These calculated values have been blurred a little, so none is exact.

Within approximate HSE, the metastable (4+/3+) CTL below the CBM for the (Al_Hf–S_O) defect complex in monoclinic hafnium(IV) oxide (P2_1/c) (remark: a level of Al_Hf–S_O may be missing) comes to 5.17 eV.
For Al0.125Ga0.875As/In0.625Ga0.375P on In0.625Ga0.375P(001), the valence band lineup (Al0.125Ga0.875As measured from In0.625Ga0.375P) at the approximate HSE06 + SOC level of theory is 0.48 eV.
Approximate r2SCAN with HSE06 band edges Schottky barrier height for electrons for Nb5Si3 on Si(001), with segregated O (remark: this method failed its lab check): about 0.08 eV.
Evaluating the work per unit area to separate the interface without relaxation for the crystalline Tc3Mo/amorphous Al2O3 interface, interfacial oxygen 7 nm⁻² (remark: a learned potential made the glass) with approximate r²SCAN gives about 1.55 J m⁻².
According to approximate dielectric-dependent hybrid + SOC, the valence band lineup (β-AlIn0.25Ga0.75O3 measured from β-Al0.25Ga1.75O3) for β-AlGa0.75In0.25O3/β-Ga1.75Al0.25O3 on β-Al0.25Ga1.75O3(001) (remark: this method failed a lab check: barrier for holes) equals -0.26 eV.
We consider the B-on-Al or B-on-Ga substitutional defect at the interface of AlN on (0001) GaN (at a coverage of 0.71 × 10¹⁴ atoms cm⁻²), for which the approximate r²SCAN energy of segregation to the interface from within GaN is about -0.08 eV.
The approximate HSE prediction for the metastable (0/−) CTL above the VBM of the (Ge_Zr–Si_Zr) defect complex in monoclinic zirconium(IV) oxide is 4.23 eV.
Density functional theory with approximate r²SCAN puts the E(impurity at interface) − E(impurity in bulk Si) for interstitial Br at the Ge/Si(110) interface (at a coverage of 1.59 × 10¹⁴ atoms cm⁻²) (remark: another sort of site lies lower) at about -0.27 eV.
Turning to a LaSb(100)/BaSiF6(11-20) Schottky contact (remark: this method failed a lab check: a barrier's change between two metals on one substrate), the approximate r2SCAN+rVV10 with HSE06 band edges Schottky barrier height for electrons amounts to about 3.01 eV.
The intergranular segregation free energy that approximate r²SCAN assigns to the Co(Mg) alloy at 400 K is -0.52 eV.
Checked the approximate r²SCAN ΔE vs. main interface site (Si site, Si interior) for Sb in place of Ge or Si at the interface of Si0.5Ge0.5 on Si(001) (1.69×10¹⁴ per cm²) (remark: the alloy is an ordered stand-in) and got about 0.03 eV.
The approximate r2SCAN+rVV10 with HSE06 band edges Schottky barrier height for holes for Pm-3m TmAu(100) on Immm Na2PtO2(001) (remark: this method failed a lab check: a barrier's change between two metals on one substrate; 4f levels left out) is 1.76 eV.
The value we adopt for the approximate HSE Eb for n-type limit, EF = Ec (energy cost of separating the pair) of the (In_Sn–Zn_Sn) defect complex in rutile tin(IV) oxide (P4_2/mnm) is about -0.81 eV.
